amorphous Co₀.₈₄Zr₀.₁₁P₀.₀₅; ML-r2SCAN meta-GGA (remark: a learned potential made the glass); density: 8.4 g/cm³
amorphous Ge₀.₀₄Sb₀.₂₈Se₀.₆₄S₀.₀₄; ML-r2SCAN+rVV10 (remark: a learned potential made the glass); density: 4.9 g/cm³